compound  symmetry  functional  elastic shear modulus [GPa]
Ga2 Mg1 Pt2  No. 164  ML-r2SCAN+rVV10  47
Cr2 O4 Sn1  No. 166  ML-r2SCAN+U  25